At the ML-hybrid DFT (HSE06) level, Ta3VRu in C2/m shows an estimated bandgap energy of 0.0 eV. At the ML-hybrid DFT (HSE06) level, Fr2NaLaCl6 in Fm-3m shows an estimated bandgap energy of 6.5 eV. At the ML-DD-r2SCANH with spin-orbit coupling level, Tl$_3$Na$_9$P$_4$S$_{16}$ in I$\bar{4}$3m shows an estimated bandgap energy of 3.8 eV. At the ML-hybrid DFT (HSE06) level, HgHo$_4$S$_2$ in P$\bar{6}$c2 (remark: 4f levels left out) shows an estimated bandgap energy of 0.0 eV. According to ML-hybrid DFT (HSE06), Ti$_2$Ni$_5$Li$_5$O$_{12}$ in C2 has an estimated bandgap energy of 1.9 eV. At the ML-GW (G₀W₀@r2SCAN) level, S$_6$H$_{11}$Br$_3$O$_2$ in P2$_1$ shows an estimated bandgap energy of 4.9 eV. According to ML-hybrid DFT (HSE06), PdTiS2 in P32 has an estimated bandgap energy of 0.6 eV. According to ML-hybrid DFT (HSE06), C8H9Cl2TaO4 in P-1 has an estimated bandgap energy of 3.7 eV. At the ML-GW (G₀W₀@r2SCAN) level, MgSr$_4$Te$_5$ in I4 shows an estimated bandgap energy of 3.2 eV. At the ML-hybrid DFT (HSE06) level, Nb$_3$HfIn$_3$Ba$_5$O$_{18}$ in P$\bar{1}$ shows an estimated bandgap energy of 3.4 eV. At the ML-hybrid DFT (HSE06) level, FeGa$_3$O$_6$ in P2/c shows an estimated bandgap energy of 3.7 eV. At the ML-hybrid DFT (HSE06) level, SbP$_5$ in P2$_1$/m shows an estimated bandgap energy of 0.1 eV.